# Neural-network predictions for known or invented materials

Formula  Space group  Theory  Result
tetragonal AlAuPt2  P4/mbm  ML-r²SCAN  predicted band gap in the presence of spin-orbit coupling 0.00 eV
tetragonal SnPd6Co3Fe2  P4/mmm  ML-r²SCAN  imaginary dielectric function ε2 (interband only) at 0.75 eV 40.9